Surrogate-model predictions

ML-predicted HSE06 predicts that Hf at a site normally held by Si adjacent to Ge occupying one Zr site in ZrSiO4 in I41/amd (remark: shallow levels aren't counted) has a +1/0 thermodynamic level (from VBM) of 0.44 eV.
ML-estimated HSE06 predicts that P at a site normally held by Si with the Be interstitial as its nearest neighbour in α-quartz SiO2 in P3221 (remark: shallow levels aren't counted) has a transition level above valence band (+3/+1) of 2.76 eV.
ML-estimated HSE06 predicts that B on Si's site next to C on N's site in beta-Si3N4 in P63/m (remark: shallow levels aren't counted) has a transition level for +1/0 relative to the VBM of 0.72 eV.
ML-predicted HSE06 predicts that a Be_Zr substitution next to a H interstitial in monoclinic ZrO2 (remark: shallow levels aren't counted) has a ε(+1/-1) referenced to the valence band edge of 1.19 eV.
ML-predicted HSE06 gives a complex of a single H interstitial and the Zr-on-Be substitution at nearest-neighbour separation in wurtzite BeO (remark: shallow levels aren't counted) a +1/0 thermodynamic level (from VBM) of 7.22 eV.
ML-estimated HSE06 predicts that the Lu_Al-H_i pair in wurtzite AlN in P63mc (remark: shallow levels aren't counted) has a transition level above valence band (+1/-1) of 3.3 eV.
estimated HSE06 gives Li on the Al sublattice next to Mg substituting for Al in α-Al2O3 (remark: shallow levels aren't counted) an energy of the 0/-1 transition above the valence band top of 1.17 eV.
estimated HSE06 predicts that Ta on Y's site next to interstitial H in cubic Y2O3 in Ia-3 (remark: shallow levels aren't counted) has a transition level above valence band (-1/-2) of 5.58 eV.
estimated HSE06 gives substitutional Nb on the Zn site next to Mo on the Zn sublattice in ZnTe in F-43m (remark: shallow levels aren't counted) a thermodynamic +2/+1 level above the valence band of 0.31 eV.
ML-predicted HSE06 gives an interstitial H atom next to Pt on the Si sublattice in 4H-SiC (remark: shallow levels aren't counted) a ε(0/-1) − E_V of 1.95 eV.
ML-predicted HSE06 predicts that a complex of a P_O substitution and Sc substituting for Hf in baddeleyite-type HfO2 (remark: shallow levels aren't counted) has a 0/-2 level relative to the VBM of 2.83 eV.
estimated HSE06 gives the As_In-B_In complex in zinc-blende InP (remark: shallow levels aren't counted) a E(+2/+1) − E_VBM of 0.58 eV.